According to ML-r²SCAN+rVV10, a-As₃Te₆₅Zr₃₂ (remark: a learned potential made the glass) has a density of 5.56 g/cm³. According to ML-r²SCAN+rVV10, amorphous Si72Sr16Al12 oxide (remark: a learned potential made the glass) has a density of 2.71 g/cm³. According to ML-r²SCAN+rVV10, a-Ta₀.₇₈Nb₀.₁₁Ge₀.₁₁O₂.₄₄₅ (remark: a learned potential made the glass) has a density of 6.74 g/cm³. At the ML-r²SCAN+rVV10 level, a-SiAlOxNy (Si:Al = 64:36, O:N = 76:24) (remark: a learned potential made the glass) shows a density of 2.73 g/cm³. According to ML-r2SCAN, amorphous Co71Si9Al20 (remark: a learned potential made the glass) has a density of 7.20 g/cm³. According to ML-r²SCAN+rVV10, amorphous Al56Y16Hf15Zr13 oxide (remark: a learned potential made the glass) has a density of 5.02 g/cm³. At the ML-r2SCAN level, amorphous B₂₇Co₅₈Mo₁₅ alloy (remark: a learned potential made the glass) shows a density of 8.53 g/cm³. According to ML-r²SCAN+rVV10, a-W₀.₅Bi₀.₂₈Ti₀.₂₂O₂.₃₆ (remark: a learned potential made the glass) has a density of 6.28 g/cm³. At the ML-r²SCAN+rVV10 level, amorphous Ti94Al4La2 oxynitride with 50% N (remark: a learned potential made the glass) shows a density of 4.23 g/cm³. According to ML-r2SCAN, amorphous Ta43Cu24Zn14Ti19 (remark: a learned potential made the glass) has a density of 11.59 g/cm³. At the ML-r²SCAN+rVV10 level, a-Sn₀.₇₆Al₀.₁₉In₀.₀₅O₁.₈₈ (remark: a learned potential made the glass) shows a density of 6.15 g/cm³. According to ML-r²SCAN+rVV10, amorphous Zn46K43Sn11 oxide (remark: a learned potential made the glass) has a density of 4.45 g/cm³.